Estimated by a model fitted to DFT

When TiRe(110) on KYS2(10-14) is calculated with ML-estimated r2SCAN+rVV10 (remark: this method failed a lab check: work of separation), the interfacial work of separation is 1.49 J/m2. We ran ML-estimated r2SCAN+rVV10 on MnF2(100) on Ca3WO6(10-1) and found that its interfacial work of separation is 1.56 J/m2. We ran ML-estimated r2SCAN+rVV10 on NiMnSb(110) on SnF4(001) (remark: this method failed a lab check: work of separation) and found that its interfacial work of separation is 1.03 J/m2. We ran ML-estimated r2SCAN+rVV10 on P42/mnm IrO2(100) on Fm-3m K2S(110) (remark: this method failed a lab check: work of separation) and found that its interfacial work of separation is 1.29 J/m2. When Pb(111) on HfO2(101) (tetragonal zirconia structure) is calculated with ML-estimated r2SCAN+rVV10 (remark: this method failed a lab check: a work of adhesion's change between two substrates), the interfacial work of separation is 0.47 J/m2. We ran ML-estimated r2SCAN+rVV10 on Zr2Ni(110) on PrBr3(11-20) (remark: this method failed a lab check: work of separation) and found that its interfacial work of separation is 1.12 J/m2. When CrB(111) on LiI(100) is calculated with ML-estimated r2SCAN+rVV10 (remark: this method failed a lab check: work of separation), the interfacial work of separation is 0.53 J/m2. When NbB(111) on ZrTe(10-11) is calculated with ML-estimated r2SCAN+rVV10, the interfacial work of separation is 3.16 J/m2. We ran ML-estimated r2SCAN+rVV10 on Sc2O3(110) on GaF3(10-14) and found that its interfacial work of separation is 2.13 J/m2. We ran ML-estimated r2SCAN+rVV10 on TaNi2(001) on Nb5N6(0001) and found that its interfacial work of separation is 2.44 J/m2. We ran ML-estimated r2SCAN+rVV10 on Pa-3 ZnSe2(100) on I-42d CuAlS2(110) and found that its interfacial work of separation is 0.42 J/m2. We ran ML-estimated r2SCAN+rVV10 on LaPb3(110) on Cs2P3(001) (remark: this method failed a lab check: work of separation) and found that its interfacial work of separation is 0.3 J/m2. When Cmcm ScSi(001) on Fm-3m SrCl2(110) is calculated with ML-estimated r2SCAN+rVV10 (remark: this method failed a lab check: work of separation), the interfacial work of separation is 0.81 J/m2. We ran ML-estimated r2SCAN+rVV10 on P63/m Nb3S4(11-20) on I41md NbP(001) and found that its interfacial work of separation is 2.51 J/m2. When Ti2InN(10-10) on LaOS(110) is calculated with ML-estimated r2SCAN+rVV10 (remark: this method failed a lab check: work of separation), the interfacial work of separation is 1.14 J/m2. When ScAl3(111) on LuRh2(111) is calculated with ML-estimated r2SCAN+rVV10, the interfacial work of separation is 4.33 J/m2.